Task: estimate the ML-r2SCAN+rVV10 result for Hf₃TiC₂S₄ [C2/m].
Answer: magnetic moment per atom 0.000 μB per atom

Task: estimate the ML-r2SCANh result for In7Ga24ScN32 [P-43m].
Answer: magnetic moment per atom 0.000 μB per atom

Q: What does ML-r2SCAN meta-GGA give for Mn₁₃GaIrPt₅ [Cmmm]?
A: The magnetic moment per atom is 0.002 μB per atom.

Task: estimate the ML-r2SCAN meta-GGA result for CaBe₃B₂ [P6/mmm].
Answer: magnetic moment per atom 0.000 μB per atom

Q: What does ML-r2SCAN meta-GGA give for YTi₄Ga₅Cu₃Pt₃ [P4mm]?
A: The magnetic moment per atom is 0.001 μB per atom.

Task: estimate the ML-r2SCAN meta-GGA result for Rb2TlBO3 [Cm].
Answer: magnetic moment per atom 0.000 μB per atom

Q: What does ML-r2SCAN meta-GGA give for Dy₂AlPb₆ [Fm3̄m] (remark: 4f moments left out)?
A: The magnetic moment per atom is 0.000 μB per atom.

Task: estimate the ML-r2SCAN meta-GGA result for HfTa₂O₇ [Pa3̄].
Answer: magnetic moment per atom 0.000 μB per atom

Task: estimate the ML-r2SCAN meta-GGA result for KCs₂F₃ [P3̄m1].
Answer: magnetic moment per atom 0.000 μB per atom

Q: What does ML-r2SCAN meta-GGA give for Pd₆BaGe₂ [P4₂/mnm]?
A: The magnetic moment per atom is 0.000 μB per atom.

Q: What does ML-HSE06+D3 give for MgGeF2Br2 [R-3m]?
A: The magnetic moment per atom is 0.000 μB per atom.

Task: estimate the ML-r2SCAN meta-GGA result for Pd₆HfBi [C2/c].
Answer: magnetic moment per atom 0.000 μB per atom